Please note that all values here are machine-learned estimates of the indicated method's results, not actual calculations or measurements. Some random noise has been added.

Here the segregation energy (negative when the best interface site is more stable than a site inside the semiconductor) for substitutional C on the Si site at the junction of Pd5B2 and Si (111) (remark: an idealized interface) is given by surrogate r2SCAN as -1.1 eV.
Surrogate r2SCAN puts the interface segregation energy (referenced to the dopant inside the semiconductor, negative if the best interface site attracts it) for Te at a site normally held by Si at the interface between Mo and Si (100) (remark: an idealized interface) at -0.8 eV.
The surrogate HSE06 number for the binding energy (energy released when two neutral defects form a neutral pair) of an extra Zn atom on the monolayer and one Zn atom adsorbed on the sheet on neighbouring sites in 1L MoS2 is about 2.0 eV.
The binding energy (neutral defects, energy released on pairing) for the Bi(Ge)–Zn(i) pair in Ge, according to surrogate HSE06, is 0.4 eV.
